Machine-learning estimates for known or invented materials

When ClPSe2Sr4 [No. 139] is calculated with ML-DFT-HSE06, the predicted Eg is 2.00 eV.
We ran ML-DFT-HSE06 on C2NiO6Sr [No. 148] and found that its predicted Eg is 5.31 eV.
We ran ML-G0W0 with spin-orbit coupling on O5SbY2 [No. 11] and found that its predicted Eg is 3.56 eV.
We ran ML-DFT-HSE06 on BaBi2Ga2S12SrTi2 [No. 2] and found that its predicted Eg is 1.87 eV.
When SeSn9W4 [No. 129] is calculated with ML-DFT-HSE06, the predicted Eg is 0.00 eV.
We ran ML-DFT-HSE06 on RaS3Sn2 [No. 12] and found that its predicted Eg is 1.52 eV.
When Y2ZnAs [Amm2] is calculated with ML-DFT-HSE06, the predicted Eg is 0.00 eV.
When NbO24Ru8Ta3 [No. 65] is calculated with ML-DFT-HSE06, the predicted Eg is 0.12 eV.
We ran ML-G0W0 with spin-orbit coupling on Ca3GeK3RbSe7 [No. 8] and found that its predicted Eg is 2.90 eV.
When In5S4 [No. 205] is calculated with ML-G0W0 with spin-orbit coupling, the predicted Eg is 0.77 eV.
When BiCaMn2O6 [No. 31] is calculated with ML-DFT-HSE06, the predicted Eg is 0.00 eV.
When Ag2SiTe4Zn [No. 82] is calculated with ML-DD-r2SCANH with spin-orbit coupling, the predicted Eg is 1.56 eV.